Surrogate-model predictions for materials that may not exist (not simulated directly).

Task: estimate the ML-r²SCAN with HSE06 band edges result for interstitial Ge in GeIn24O72Si23 in P312, no. 149 (under the most favorable growth conditions for the defect) (remark: further charges may be stable).
Answer: formation energy with Fermi level in mid gap 2.17 eV

Task: estimate the ML-r²SCAN+rVV10 with HSE06 band edges result for the MgO(001) (rock salt structure)/Ta(110) interface.
Answer: electron barrier 2.67 eV

Task: estimate the ML model of the study of a defect (r²SCAN, against HSE06's band edges) result for the F interstitial in dysprosium tungstate in R-3c, no. 167 (remark: further charges may be stable).
Answer: defect's formation energy in mid-gap, under the growth that favours it 1.23 eV

Q: What does ML-r²SCAN on a learned potential's paths give for O migration by the vacancy mechanism in Mg2CuO3 in Immm (charge: -2, path: the easiest)?
A: The migration barrier is 1.50 eV.

Q: What does ML-r2SCAN give for CoNb2S4 in Pmna, no. 53?
A: The shear modulus is 61 GPa.

Q: What does ML-PBEsol give for the (1 1 4) facet of Ge3Hf2Pd in P-4m2, no. 115?
A: The work function is 4.47 eV.

Task: estimate the ML-r²SCAN+U and HSE06 result for CaCrTi(VO4)3 in R3c.
Answer: static permittivity 15.5

Q: What does ML-HSE06 with spin-orbit coupling where it matters, averaged at 300 K, over all directions give for tetraindium triselenide in Pnnm, no. 58 (carriers: holes)?
A: The mean hole mass in HSE06 is 0.310 mₑ.